Estimated by a model fitted to DFT

ML-estimated HSE06 gives an interstitial Na atom adjacent to the Be interstitial in wurtzite GaN a binding energy (positive if they attract) (Be_i(+2) + Na_i(+1) + 2 e⁻ → Be_i–Na_i(+1)) of -0.13 eV.
surrogate HSE06 gives the As interstitial [+1] in SnO2 (P42/mnm) (rutile) an activation energy for migration of 0.77 eV.
estimated HSE06 gives substitutional Ga on the As site in the first coordination shell of the F-on-As substitution in zinc-blende GaAs a binding energy with the Fermi level at the conduction band's bottom of 0.48 eV.
ML-estimated HSE06 gives the Nb_Hf-Cr_i complex in polar orthorhombic HfO2 (Pca21) (remark: shallow levels aren't counted) a ε(-1/-2) above the valence band maximum of 5.14 eV.
estimated HSE06 predicts that the nearest-neighbour pair of Zn substituting for O and a single Ba atom replacing Ga in InGaZnO4 (P2/m) (an ordered alloy) has a pair binding energy for a Fermi level at the valence band's top of 1.67 eV.
surrogate HSE06 gives a carbon atom at an interstitial site next to a Cl_i interstitial in 4H-SiC (P63mc) a stabilization energy of the pair in C_i(+1) + Cl_i(+1) → C_i–Cl_i(+2) of 0.8 eV.
surrogate HSE06 gives a single Te atom replacing N immediately neighbouring a vacant N site in wurtzite AlN (P63mc) (remark: shallow levels aren't counted) a +1/0 thermodynamic level below the CBM of 1.68 eV.
estimated HSE06 gives Cu on Hf's site next to Fe on Zr's site in HfZrO4 (Pc) (an ordered alloy) (remark: shallow levels aren't counted) a ε(-3/-4) − E_V of 3.21 eV.
ML-estimated HSE06 gives an extra Be atom between lattice sites paired with the Re-on-W substitution at nearest-neighbour distance in tungstenite (WS2) (P63/mmc) (remark: shallow levels aren't counted) a transition level for +1/0 relative to the VBM of 1.29 eV.
ML-predicted HSE predicts that interstitial vanadium (V, which isn't a vacancy) next to interstitial vanadium (V, which isn't a vacancy) in alpha-quartz GeO2 (P3121) has an E<sub>b</sub> for vanadium<sub>i</sub>[0] + vanadium<sub>i</sub>[0] -> (vanadium<sub>i</sub>-vanadium<sub>i</sub>)[0] (positive means attraction) of 2.05 eV.
surrogate HSE06 predicts that Cl on the Se sublattice next to Li at a site normally held by W in 2H-WSe2 has a complex binding energy for total charge -2 of 2.16 eV.
surrogate r2SCAN gives Sb_int(0) in silicon a migration barrier of 0.71 eV.
estimated HSE06 gives As in place of one La atom next to Si in place of one La atom in A-type La2O3 a binding energy of the complex formed via As_La(-2) + Si_La(+1) → As_La–Si_La(-1) of 0.74 eV.
ML-predicted HSE06 gives a complex of substitutional Zn on the B sublattice and Zr in place of one B atom in h-BN (P63/mmc) a binding energy of the complex formed via Zn_B(0) + Zr_B(+1) → Zn_B–Zr_B(+1) of 0.67 eV.
surrogate HSE06 gives the Ba_Ga-V_Ga pair in zinc-blende GaSb a binding energy associated with Ba_Ga(-1) + v_Ga(-3) → Ba_Ga–v_Ga(-4) of -0.12 eV.
ML-HSE06 gives tin on the silicon site next to a V_Si vacancy in β-Si3N4 (remark: shallow levels aren't counted) a transition level above valence band (0/-1) of 1.31 eV.
ML-HSE06 gives Sn on In's site next to interstitial Fe in zinc-blende InP (remark: shallow levels aren't counted) a E(+2/+1) − E_VBM of 0.58 eV.
ML-estimated HSE06 predicts that Ca on In's site next to interstitial N in cubic In2O3 (remark: shallow levels aren't counted) has a transition level above valence band (+2/+1) of 0.84 eV.
ML-estimated HSE06 gives a Nb_Sn substitution beside Ga replacing an O atom in α-SnO (remark: shallow levels aren't counted) a thermodynamic +2/0 level above the valence band of 0.22 eV.
ML-HSE06 predicts that the +2 state of Si atom at an interstitial site in β-Ga2O3 has an activation energy for migration of 1.04 eV.
surrogate r2SCAN gives interstitial phosphorus diffusion in TiO2 (P42/mnm) (rutile, charge -1) a migration barrier of 1.18 eV.
ML-predicted HSE06 predicts that the 1NN complex of a vacancy on the O sublattice with substitutional Ga on the O site in monoclinic ZrO2 has a binding energy (positive if they attract) (between neutral defects) of 2.68 eV.
estimated HSE06 predicts that the Re_Si-Sc_Si complex in α-quartz SiO2 (remark: shallow levels aren't counted) has a thermodynamic -1/-2 level above the valence band of 7.1 eV.
surrogate HSE06 gives the F_O-Y_Ti pair in antiferrodistortive SrTiO3 a pair binding energy for a Fermi level at the conduction band's bottom of -0.03 eV.